Machine-learning estimates, not calculations

orthorhombic ScSi (010) grown on trigonal PtSe2 (0001) by ML-predicted r2SCAN+rVV10 → work of separation W_sep 1.35 J m⁻²
Pm-3m VIr3(111) on F-43m ZnS(110) by ML-predicted r2SCAN+rVV10 (remark: this method failed a lab check: work of separation) → work of separation W_sep 1.83 J m⁻²
CuAu(101) on PbO(001) (litharge structure) by ML-predicted r2SCAN+rVV10 (remark: this method failed a lab check: a work of adhesion's change between two substrates) → work of separation W_sep 0.77 J m⁻²
cubic Ir (111) grown on cubic Y2C3 (110) by ML-predicted r2SCAN+rVV10 → work of separation W_sep 3.5 J m⁻²
Fm-3m PrN(100) on C2/c VS4(010) by ML-predicted r2SCAN+rVV10 → work of separation W_sep 0.63 J m⁻²
tetragonal BaZrN2 (001) grown on tetragonal Ba2ZrO4 (001) by ML-predicted r2SCAN+rVV10 → work of separation W_sep 1.48 J m⁻²
P63/mcm Zr5Ge3(10-10) on P4mm PbTiO3(100) by ML-predicted r2SCAN+rVV10 (remark: this method failed a lab check: work of separation) → work of separation W_sep 2.82 J m⁻²
Fm-3m CoSi2(110) on R-3c LaCuO3(01-12) by ML-predicted r2SCAN+rVV10 → work of separation W_sep 4.64 J m⁻²
B-terminated YB2 (0001) with an Y (0001) overlayer by ML-predicted r2SCAN+rVV10 (remark: this method has passed no lab check, and failed one on pairs that react) → work of separation W_sep 5.33 J m⁻²
Fm-3m Cu(100) on Pbcn MgTe2O5(001) by ML-predicted r2SCAN+rVV10 (remark: this method failed a lab check: work of separation) → work of separation W_sep 0.58 J m⁻²
cubic LaPd3 (100) grown on cubic YB6 (111) by ML-predicted r2SCAN+rVV10 → work of separation W_sep 2.61 J m⁻²
cubic RbI (100) grown on monoclinic HfO2 (10-1) by ML-predicted r2SCAN+rVV10 → work of separation W_sep 0.49 J m⁻²
hexagonal La (0001) grown on cubic YB6 (111) by ML-predicted r2SCAN+rVV10 → work of separation W_sep 2.13 J m⁻²
cubic ZnSe (111)A grown on cubic AlP (111)A by ML-predicted r2SCAN+rVV10 → work of separation W_sep 1.03 J m⁻²
hexagonal YGa2 (10-11) grown on cubic Cu (111) by ML-predicted r2SCAN+rVV10 → work of separation W_sep 2.61 J m⁻²
orthorhombic Pt2Ge3 (201) grown on tetragonal K2PdCl4 (201) by ML-predicted r2SCAN+rVV10 (remark: this method failed a lab check: work of separation) → work of separation W_sep 0.52 J m⁻²